At the ML-HSE06 level, Fr2KAsF6 (space group Fm-3m) shows a predicted band gap including spin-orbit coupling of 5.81 eV.
At the ML-r²SCAN level, table salt (space group P6_3mc) shows a highest piezoelectric d constant for shear deformation of 32.8 pC/N.